Throughout this document, values are a machine-learned model's estimates of what the named functional would produce, not calculations or measurements. Some random noise has been added.

For a system consisting of Ge containing a single C interstitial attached to the Mg3V cluster, the ML-HSE06 interstitial binding energy (relative to the existing neutral cluster and a distant neutral interstitial, positive if bound) is 3.32 eV.
In this work, the interfacial segregation energy for W at an interstitial site at the buried interface of TaSi2-covered Ge(110) (remark: an idealized interface) at the ML-r2SCAN level is about -3.6 eV.
For the dopant segregation energy (positive if the dopant prefers the semiconductor interior to every interface site) of one S atom in an interstitial position sitting between the Ti3Pt5 film and the Si(111) surface (remark: an idealized interface), ML-r2SCAN yields about -1.8 eV.
For a defect pair in rutile TiO2 with one Na atom in an interstitial position next to Au occupying one Ti site (remark: all defects neutral), we find the ML-HSE06 pair binding energy to be about 2.8 eV.
This section concerns the Ni(111)/rutile-type RuO2(110) interface with S at 0.67 monolayer coverage (remark: not checked against measurements), whose separation energy per unit area (after relaxation, impurity kept on the side that minimizes the energy) in ML-r2SCAN is 0.0 J/m².
In the ML-HSE06 description of the defect in Si (Fd-3m) made by adding the O interstitial to a single C3V defect (remark: all defects neutral), the incremental interstitial binding energy is 1.37 eV.
In the ML-HSE06 description of Cl occupying one C site as a nearest neighbour of the Ti_Si substitutional defect in SiC (P63mc), the binding energy (drop in energy from two distant neutral defects to one neutral pair) is 1.56 eV.
Within ML-HSE06, the pairing energy (isolated neutral defects minus neutral pair, positive if bound) for the 1NN complex of substitutional O on the Si site with substitutional Cr on the Ge site in SiGe, ordered as zinc blende (the real alloy is random) comes to 2.42 eV.
